Machine-learning estimates for known or invented materials.

trigonal RbSnBr2F in P-31m by ML-PBEsol+U => static dielectric constant 17
Ta2VB3O12 in I41/amd by ML-r²SCAN and HSE06 => static dielectric constant 18
tetragonal MgBeTe2 in I-42d by ML-r²SCAN and r²SCAN+rVV10 => static dielectric constant 8
orthorhombic Cs14Ge7WO24 in Cmcm by ML-PBE0 => static dielectric constant 10
Sc7V9O24 in P1 by ML-r²SCAN+U and HSE06 => static dielectric constant 15
orthorhombic Cs2Li3AlO4 in Ibam by ML-hybrid DFT (HSE06) => static dielectric constant 11
triclinic La2MgMoO6 in P-1 by ML-PBEsol+U => static dielectric constant 26
monoclinic Cu2CoScO5 in Pc by ML-r²SCAN+U and HSE06 => static dielectric constant 15
rhombohedral Zn3Al2Te6 in R3 by ML-HSEsol => static dielectric constant 9
rhombohedral ZnIn2SnF6 in R-3 by ML-DFT (r2SCAN) => static dielectric constant 50
tetragonal Sr3NiO4 in I4/mmm by ML-r²SCAN+U, with HSE06's ε∞ => static dielectric constant 20
Ni2LaTaO6 in Pc by ML-r²SCANh => static dielectric constant 21
orthorhombic ordered Au2Se0.125S0.875 in Cmcm by ML-r²SCAN+rVV10 => static dielectric constant 10
Ca3TeO6 in R-3 by ML-r²SCAN and HSE06 => static dielectric constant 9
orthorhombic Ca(OH)I in Pnma by ML-DFT (r2SCAN) => static dielectric constant 8
Ba3Zr2O7 in I4/mmm by ML-DFT (r2SCAN) => static dielectric constant 41
SrAl2Te8Se8 in R-3m by ML-r²SCAN and r²SCAN+rVV10 => static dielectric constant 33
tetragonal Tb2Ti2O5S2 in I4/mmm by ML-hybrid DFT (HSE06) => static dielectric constant 36
orthorhombic Zr2In3Si6N13 in Ccce by ML-DFT (r2SCAN) => static dielectric constant 17
BaDy2O4 in Pnma by ML-PBE0 => static dielectric constant 18
Sc10TaNb9O40 in C2 by ML-DFT (r2SCAN) => static dielectric constant 43
triclinic FeAs2F8 in P-1 by ML-r²SCAN+U+rVV10 and HSE06 => static dielectric constant 6.5
trigonal BaSb4Te7 in P-3m1 by ML-r²SCAN and r²SCAN+rVV10 => static dielectric constant 104
orthorhombic BaPbMnSe3 in Cmcm by ML-r²SCAN+rVV10 and PBEsol+U => static dielectric constant 26
rhombohedral AlSeBr in R3m by ML-HSE06+D3 => static dielectric constant 7
InGa2AlO6 in P-1 by ML-DFT (r2SCAN) => static dielectric constant 10
trigonal LaYO2(CN2) in P3m1 by ML-DFT (r2SCAN) => static dielectric constant 12
monoclinic CdGeAsP in Cc by ML-r²SCAN and r²SCAN+rVV10 => static dielectric constant 15
triclinic C28H22N2Nd2O18 in P-1 by ML-DFT (r2SCAN) => static dielectric constant 5.1
SrMoO4 in Cmcm by ML-DFT (r2SCAN) => static dielectric constant 7
monoclinic MgAl3SiN5 in P2_1 by ML-DFT (r2SCAN) => static dielectric constant 8
monoclinic K16RbPd2PbI15 in P2_1 by ML-r²SCAN and r²SCAN+rVV10 => static dielectric constant 7